Neural-network predictions for known or invented materials:

According to ML-r2SCAN+rVV10, amorphous Hf0.65La0.23Al0.12Ox (remark: a learned potential made the glass) has a volumetric mass density of 8.04 g/cm^3.
At the ML-r2SCAN+rVV10 level, amorphous W0.7Nb0.23B0.07Ox (remark: a learned potential made the glass) shows a volumetric mass density of 4.82 g/cm^3.
At the ML-r2SCAN+rVV10 level, amorphous Ge0.37Zr0.32Nb0.27Ga0.04Ox (remark: a learned potential made the glass) shows a volumetric mass density of 4.57 g/cm^3.
According to ML-r2SCAN+rVV10, amorphous Al0.45Si0.42B0.13Ox (remark: a learned potential made the glass) has a volumetric mass density of 2.48 g/cm^3.
According to ML-r2SCAN+rVV10, amorphous Ge47Si8Sb8S37 (remark: a learned potential made the glass) has a volumetric mass density of 3.91 g/cm^3.
At the ML-r2SCAN+rVV10 level, amorphous P0.51Hf0.49Ox (remark: a learned potential made the glass) shows a volumetric mass density of 5.25 g/cm^3.
According to ML-r2SCAN+rVV10, amorphous S0.76Se0.14As0.1 (remark: a learned potential made the glass) has a volumetric mass density of 2.56 g/cm^3.
According to ML-r2SCAN+rVV10, amorphous Si0.45B0.29Ca0.26Ox (remark: a learned potential made the glass) has a volumetric mass density of 2.47 g/cm^3.
According to ML-r2SCAN+rVV10, amorphous Zn58Sn42 oxide (remark: a learned potential made the glass) has a volumetric mass density of 6.18 g/cm^3.
At the ML-r2SCAN+rVV10 level, amorphous Zr65Si22Zn13 oxide (remark: a learned potential made the glass) shows a volumetric mass density of 4.81 g/cm^3.
At the ML-r2SCAN+rVV10 level, amorphous Ge21Te57S22 (remark: a learned potential made the glass) shows a volumetric mass density of 4.77 g/cm^3.
At the ML-r2SCAN+rVV10 level, amorphous Al0.61Ta0.35Ti0.04Ox (remark: a learned potential made the glass) shows a volumetric mass density of 5.38 g/cm^3.
According to ML-DFT-r2SCAN, amorphous Fe0.66Zr0.17B0.13P0.04 (remark: a learned potential made the glass) has a volumetric mass density of 7.12 g/cm^3.
At the ML-r2SCAN+rVV10 level, amorphous Zn0.86La0.11W0.03Ox (remark: a learned potential made the glass) shows a volumetric mass density of 5.84 g/cm^3.
At the ML-r2SCAN+rVV10 level, amorphous Mo35Pt25Sc20Al20 oxide (remark: a learned potential made the glass) shows a volumetric mass density of 5.35 g/cm^3.
According to ML-r2SCAN+rVV10, amorphous Sn0.7Zr0.26Zn0.04Ox (remark: a learned potential made the glass) has a volumetric mass density of 6.23 g/cm^3.
At the ML-r2SCAN+rVV10 level, amorphous Ta45Nb42Si13 oxide (remark: a learned potential made the glass) shows a volumetric mass density of 5.34 g/cm^3.
According to ML-r2SCAN+rVV10, amorphous tin boron oxynitride (Sn0.58B0.42O1.215N0.384) (remark: a learned potential made the glass) has a volumetric mass density of 5.17 g/cm^3.
According to ML-r2SCAN+rVV10, amorphous Hf0.53Zr0.25Sn0.11Sc0.11Ox (remark: a learned potential made the glass) has a volumetric mass density of 7.64 g/cm^3.
At the ML-r2SCAN+rVV10 level, amorphous In0.68Ti0.16Sn0.12Ga0.04Ox (remark: a learned potential made the glass) shows a volumetric mass density of 6.40 g/cm^3.
According to ML-r2SCAN+rVV10, amorphous Sb26In8Se66 (remark: a learned potential made the glass) has a volumetric mass density of 5.19 g/cm^3.
According to ML-r2SCAN+rVV10, amorphous Sc0.47Zr0.39Sr0.14Ox (remark: a learned potential made the glass) has a volumetric mass density of 4.61 g/cm^3.
According to ML-r2SCAN+rVV10, amorphous Al0.42Si0.41Zr0.17Ox (remark: a learned potential made the glass) has a volumetric mass density of 3.14 g/cm^3.
At the ML-r2SCAN+rVV10 level, amorphous Y88Ti7Hf5 oxide (remark: a learned potential made the glass) shows a volumetric mass density of 5.30 g/cm^3.
At the ML-r2SCAN+rVV10 level, amorphous S0.4Sb0.23Te0.22Ge0.15 (remark: a learned potential made the glass) shows a volumetric mass density of 4.37 g/cm^3.
According to ML-r2SCAN+rVV10, amorphous Se0.64Si0.3Sb0.06 (remark: a learned potential made the glass) has a volumetric mass density of 3.48 g/cm^3.
According to ML-r2SCAN+rVV10, amorphous Si0.59B0.19Sr0.12Al0.1Ox (remark: a learned potential made the glass) has a volumetric mass density of 2.54 g/cm^3.
According to ML-r2SCAN+rVV10, amorphous Ge35Te7S58 (remark: a learned potential made the glass) has a volumetric mass density of 3.18 g/cm^3.
According to ML-r2SCAN+rVV10, amorphous Al0.64Si0.15P0.11B0.1Ox (remark: a learned potential made the glass) has a volumetric mass density of 2.75 g/cm^3.
At the ML-r2SCAN+rVV10 level, amorphous Hf0.43Al0.22Zr0.22Y0.13Ox (remark: a learned potential made the glass) shows a volumetric mass density of 6.91 g/cm^3.
At the ML-r2SCAN+rVV10 level, amorphous Te0.37Se0.29Ga0.2Sb0.14 (remark: a learned potential made the glass) shows a volumetric mass density of 5.28 g/cm^3.
At the ML-r2SCAN+rVV10 level, amorphous Hf0.85Ti0.08Y0.07Ox (remark: a learned potential made the glass) shows a volumetric mass density of 8.84 g/cm^3.